Machine-learning estimates, not calculations

Crystal, Space group, System, Method, Remark, Result
fluorite CaF2, -, interstitial Ni atom directly beside N substituting for F, estimated HSE06, -, binding energy for E_F pinned at mid-gap 2.29 eV
IGZO, P2/m, "hafnium replacing gallium neighboring an interstitial vanadium atom, ordered alloy structure", ML-HSE, shallow levels aren't counted, (2+/3+) CTL above the VBM 2.09 eV
wurtzite AlN, -, P on the Al sublattice next to one K atom in an interstitial position, surrogate HSE06, -, association energy for P_Al(0) + K_i(+1) → P_Al–K_i(+1) 0.75 eV
β-Ga2O3, -, nearest-neighbor pair of Sr at a Ga site and a Li atom occupying a Ga site, surrogate HSE06, -, pair binding energy (Li_Ga(+1) + Sr_Ga(-1) → Li_Ga–Sr_Ga(0)) 1.85 eV
c-In2O3, -, S on O's site next to interstitial Na, ML-estimated HSE06, shallow levels aren't counted, E(+7/+5) − E_VBM 0.42 eV
α-quartz SiO2, -, B on Si's site next to Be on Si's site, estimated HSE06, shallow levels aren't counted, transition level above valence band (0/-1) 2.23 eV
diamond cubic Si, -, nearest-neighbour pair of an extra Cu atom between lattice sites and Pd at a site normally held by Si, ML-HSE06, shallow levels aren't counted, transition level above valence band (+1/0) 0.48 eV
cubic diamond (C), -, substitutional P on the C site immediately neighbouring interstitial Ni, surrogate HSE06, -, equilibrium binding energy at mid-gap 0.06 eV
bixbyite Y2O3, -, Sn on Y's site next to interstitial Mn, ML-predicted HSE06, shallow levels aren't counted, thermodynamic charge transition level (+2/+1) from the valence band 3.34 eV
monoclinic ZrO2, -, nearest-neighbor pair of Na in place of one Zr atom and Cl in place of one O atom, ML-estimated HSE06, -, pair binding energy at total charge +2 1.48 eV
ZB InP, -, As on In's site next to Sb on In's site, ML-predicted HSE06, -, binding energy of the +1 complex 0.28 eV
Cu, Fm-3m, "O on the Cu site paired with a Cu vacancy, fcc", surrogate r2SCAN, -, migration barrier 0.68 eV
monoclinic HfO2, -, W_Hf substitution next to interstitial Li, ML-predicted HSE06, shallow levels aren't counted, +2/+1 charge-state transition energy above the VBM 3.27 eV
ZrSiO4, I41/amd, substitutional Al on the Si site in the first coordination shell of the Re_Zr substitutional defect, estimated HSE06, -, binding energy (attraction positive) for Al_Si(-1) + Re_Zr(+1) → Al_Si–Re_Zr(0) 0.5 eV
sphalerite ZnSe, -, Zn on Se's site next to a vacancy of Se, estimated HSE06, shallow levels aren't counted, transition level for +4/+2 relative to the VBM 0.55 eV
bulk hexagonal BN, -, La on the B sublattice with substitutional C on the B site as its nearest neighbour, ML-HSE06, -, neutral complex dissociation energy 0.92 eV
3C-SiC, -, "Cl interstitial next to an extra, interstitial Cu atom", ML-estimated HSE06, -, equilibrium binding energy at the valence band's top 0.04 eV
"SiGe, ordered as zinc blende (the real alloy is random)", -, O interstitial in the -2 charge state, ML-predicted r2SCAN, -, long-range migration barrier 1.67 eV
rutile SnO2, -, substitutional N on the O sublattice paired with N replacing an O atom, ML-HSE06, -, charge-neutral pair binding energy 0.32 eV
c-BAs, -, Zr on B's site next to interstitial Cl, ML-predicted HSE06, -, binding energy when E_F lies at mid-gap 0.81 eV
CuAu-I ordered InGaAs2, P-4m2, "Ta substituting for In beside Al on the Ga site, an ordered alloy", ML-estimated HSE06, -, fixed-charge binding energy for Al_Ga(0) + Ta_In(0) → Al_Ga–Ta_In(0) -0.01 eV
zinc-blende GaAs, -, Al in place of one Ga atom paired with Ca on the Ga site, surrogate HSE06, -, neutral complex dissociation energy 0.01 eV
"Hf0.5Zr0.5O2 in hafnia's polar orthorhombic form, with Hf and Zr in alternate (001) planes", -, In substituting for Zr next to a Cr interstitial, surrogate HSE06, -, "complex binding energy, In_Zr(-1) + Cr_i(+2) → In_Zr–Cr_i(+1) 0.65 eV"
rock-salt MgO, -, Ca at a site normally held by Mg next to an extra Co atom between lattice sites, estimated HSE06, shallow levels aren't counted, transition level for +2/+1 relative to the VBM 2.97 eV
wurtzite ZnO, -, Nb atom occupying a Zn site beside Cl replacing an O atom, ML-predicted HSE06, -, binding energy (positive if they attract) (Cl_O(+1) + Nb_Zn(+3) → Cl_O–Nb_Zn(+4)) -1.56 eV
rutile GeO2, -, Mo atom at an interstitial site [+1], ML-predicted r2SCAN, -, migration barrier 1.47 eV
anatase TiO2, I41/amd, K on Ti's site next to Si on Ti's site, ML-estimated HSE06, -, binding energy of the complex formed via K_Ti(-1) + Si_Ti(0) → K_Ti–Si_Ti(-1) 0.96 eV
litharge-type SnO, -, La_Sn substitutional defect next to the Ti-on-Sn substitution, ML-estimated HSE06, shallow levels aren't counted, transition level above valence band (+1/-1) 0.39 eV
orthorhombic Si2N2O, -, Al on Si's site next to S on N's site, surrogate HSE06, shallow levels aren't counted, position of the 0/-2 level above the VBM 5.72 eV
germanium, -, Cr interstitial paired with a single B atom replacing Ge at nearest-neighbour distance, ML-predicted HSE06, -, binding energy of the complex formed via B_Ge(-1) + Cr_i(+1) → B_Ge–Cr_i(0) 0.44 eV
hexagonal La2O3, -, Mo on La's site next to Zr on La's site, surrogate HSE06, -, energy released by the reaction Mo_La(+1) + Zr_La(+1) → Mo_La–Zr_La(+2) 0.23 eV
zinc-blende GaSb, -, S on Sb's site next to a vacancy of Ga, ML-predicted HSE06, -, binding energy (positive if they attract) (S_Sb(+1) + v_Ga(-2) → S_Sb–v_Ga(-1)) 1.01 eV